Surrogate-model predictions

Calculations on Cl on C's site next to F on C's site in 4H-SiC (P63mc) with estimated HSE06 yield a pair binding energy (Cl_C(-1) + F_C(+1) → Cl_C–F_C(0)) of 1.86 eV.

Calculations on a V_Si vacancy next to a Cu interstitial in diamond cubic Si (Fd-3m) with surrogate HSE06 yield a binding energy (positive if they attract) (v_Si(-2) + Cu_i(+1) → v_Si–Cu_i(-1)) of 2.03 eV.

With ML-HSE06, we obtain for the first-neighbour pair formed by one N atom in place of a host O atom and As occupying one O site in monoclinic HfO2 a binding energy (positive if they attract) (between neutral defects) of 2.22 eV.

Calculations on a nearest-neighbor pair of cobalt at a silicon site and a boron atom occupying a silicon site in SiGe, ordered as zinc blende (the real alloy is random) with ML-estimated HSE06 (remark: shallow levels aren't counted) yield a 0/-1 transition level relative to the CBM (downward) of 0.85 eV.

Calculations on the Ga_Ca-P_Ca complex in fluorite CaF2 with ML-predicted HSE06 yield a reaction energy gain for Ga_Ca(-1) + P_Ca(-1) → Ga_Ca–P_Ca(-2) of 1.73 eV.

With surrogate r2SCAN, we obtain for vacancy-mediated Sb_Al (V_Al partner) with charge -1 in wurtzite AlN a kinetic barrier to long-range diffusion of 2.96 eV.

Calculations on the Ga_i-Mn_i complex in wurtzite GaN with ML-predicted HSE06 (remark: shallow levels aren't counted) yield a thermodynamic charge transition level (+1/0) from the valence band of 3.02 eV.

With ML-predicted DFT-HSE06, we obtain for C on Si's site next to interstitial vanadium (V, which isn't a vacancy) in alpha-quartz SiO2 (P3221) (remark: shallow levels aren't counted) a (+/0) level relative to the valence band maximum of 5.01 eV.

Calculations on a Cu atom occupying an In site paired with interstitial K in zinc-blende InP with ML-estimated HSE06 yield a binding energy, neutral complex from neutral partners of 1.71 eV.

Calculations on Ti(i) in the +1 charge state in bixbyite Y2O3 with ML-HSE06 yield an activation energy for migration of 2.02 eV.

Calculations on a nearest-neighbor pair of a vacancy on the C site and Zn replacing a C atom in diamond (C) with ML-HSE06 yield a binding energy (positive if they attract) (Zn_C(-2) + v_C(-1) → Zn_C–v_C(-3)) of 5.24 eV.

Calculations on a single Si atom replacing Al and I occupying one O site on neighbouring sites in θ-Al2O3 with ML-HSE06 yield a binding energy of the pair in charge state +2 of -0.43 eV.

With estimated r²SCAN, we obtain for vanadium migration by the interstitial mechanism in ZrO2 (P21/c) (monoclinic, charge +2) a migration barrier of 2.75 eV.

Calculations on a complex of Ba at a Ga site and a Sr_Ga substitution in β-Ga2O3 with ML-predicted HSE06 (remark: shallow levels aren't counted) yield a -1/-2 charge-state transition energy above the VBM of 1.75 eV.

With ML-predicted HSE06, we obtain for a single As atom replacing O paired with Ca substituting for Ti at nearest-neighbour distance in rutile TiO2 an energy gain upon As_O(+5) + Ca_Ti(-2) → As_O–Ca_Ti(+3) of 0.95 eV.

With ML-estimated HSE06, we obtain for Cl_O bound to a nearest-neighbour O vacancy, q = +3 in BeO (wurtzite) a migration energy of 2.75 eV.